Crystal  Symmetry  Theory  Result
triclinic C₁₂H₂₀Pt₂ORuS  P1̄  ML-HSE06  predicted band gap 3.50 eV
monoclinic CZr₉  Pc  ML-r²SCAN  bulk modulus K 99 GPa